Surrogate-model predictions

Ir₂P(111) grown on ZnSe(110) was studied in estimated r²SCAN+rVV10 (remark: this method failed a lab check: work of separation), where its work of separation equals 1.28 J/m².

Within estimated r²SCAN+rVV10, Mg(0001) grown on NdSb(100) is found to have a work of separation of 0.88 J/m².

Cr₂AlC(0001) grown on YGa₂(112̄0) was studied in estimated r²SCAN+rVV10, where its work of separation equals 3.83 J/m².

R32 Ni3Se2(01-12) on Ama2 Sr2SnS4(010) was studied in estimated r²SCAN+rVV10 (remark: this method failed a lab check: work of separation), where its work of separation equals 0.77 J/m².